ML estimates for possibly hypothetical materials

When a Bi-for-Tl substitution in monoclinic Ga2TeTl2S5 in Cm (in the growth regime where the defect forms most readily) is calculated with ML-r2SCAN with HSE06 band edges (remark: further charges may be stable), the formation energy in the 0 charge state with the Fermi level at the valence band maximum is 0.85 eV.

When a F antisite on the O site in monoclinic Ho3CsGe2O8F2 in C2/c (in the growth regime where the defect forms most readily) is calculated with ML-r2SCAN with HSE06 band edges (remark: further charges may be stable), the formation energy in the 0 charge state with the Fermi level at the valence band maximum is 2.12 eV.

We ran ML-r2SCAN with HSE06 band edges on the H interstitial in monoclinic Sc3YSe6 in P2_1/m (in the growth regime where the defect forms most readily) (remark: further charges may be stable) and found that its formation energy in the 0 charge state with the Fermi level at the valence band maximum is 1.85 eV.

When an O monovacancy in orthorhombic Rh4CdMgO8 in Aem2 (in the growth regime where the defect forms most readily) is calculated with ML-r2SCAN with HSE06 band edges (remark: further charges may be stable), the formation energy in the 0 charge state with the Fermi level at the valence band maximum is 1.53 eV.

We ran ML-r2SCAN with HSE06 band edges on a Zn-for-Ga substitution in tetragonal Ga3CuAs2Se2 in P-4m2 (in the growth regime where the defect forms most readily) (remark: further charges may be stable) and found that its formation energy in the 0 charge state with the Fermi level at the valence band maximum is 0.63 eV.

When a Sn antisite on the P site in cubic Sn3P4 in P-43m (in the growth regime where the defect forms most readily) is calculated with ML-r2SCAN with HSE06 band edges (remark: further charges may be stable), the formation energy in the 0 charge state with the Fermi level at the valence band maximum is 1.20 eV.

We ran ML-r2SCAN+rVV10 with HSE06 band edges on a Se antisite on the Cd site in cubic MgCd3Se4 in P-43m (in the growth regime where the defect forms most readily) (remark: further charges may be stable) and found that its formation energy in the 0 charge state with the Fermi level at the valence band maximum is 1.69 eV.

When P vacancy in SrCa4P8 in C2/m (in the growth that favours it most) is calculated with ML-r2SCAN with HSE06 band edges (remark: further charges may be stable), the formation energy in the 0 charge state with the Fermi level at the valence band maximum is 2.08 eV.

When a vanadium-for-Mo substitution in trigonal Mo2SeS3 in P3m1 (in the growth regime where the defect forms most readily) is calculated with ML-r2SCAN+rVV10 with HSE06 band edges (remark: further charges may be stable), the formation energy in the 0 charge state with the Fermi level at the valence band maximum is 0.36 eV.

We ran ML-r2SCAN with HSE06 band edges on an O self-interstitial in monoclinic BeSeO3 in P2_1/m (in the growth regime where the defect forms most readily) (remark: further charges may be stable) and found that its formation energy in the 0 charge state with the Fermi level at the valence band maximum is 2.76 eV.

When Al on Be's site in Be5Po3S2 in I-4m2 (in the growth that favours it most) is calculated with ML-r2SCAN with HSE06 band edges (remark: further charges may be stable), the formation energy in the 0 charge state with the Fermi level at the valence band maximum is 1.56 eV.

When Sn on Na's site in NaSiSe2 in C2/m (in the growth that favours it most) is calculated with ML-r2SCAN+rVV10 with HSE06 band edges (remark: further charges may be stable), the formation energy in the 0 charge state with the Fermi level at the valence band maximum is 1.30 eV.

We ran ML-r2SCAN with HSE06 band edges on a N-for-O substitution in orthorhombic BaSeO3 in Pnma (in the growth regime where the defect forms most readily) (remark: further charges may be stable) and found that its formation energy in the 0 charge state with the Fermi level at the valence band maximum is 3.64 eV.

When a Cl-for-Se substitution in rhombohedral SmNaSe2 in R-3m (in the growth regime where the defect forms most readily) is calculated with ML-r2SCAN+rVV10 with HSE06 band edges (remark: further charges may be stable), the formation energy in the 0 charge state with the Fermi level at the valence band maximum is 0.77 eV.

We ran ML-r2SCAN with HSE06 band edges on a Si monovacancy in tetragonal Cd2GeSiAs4 in I-4 (in the growth regime where the defect forms most readily) (remark: further charges may be stable) and found that its formation energy in the 0 charge state with the Fermi level at the valence band maximum is 1.49 eV.

We ran ML-r2SCAN with HSE06 band edges on a P self-interstitial in hexagonal Ga2AsP in P6_122 (in the growth regime where the defect forms most readily) (remark: further charges may be stable) and found that its formation energy in the 0 charge state with the Fermi level at the valence band maximum is 3.44 eV.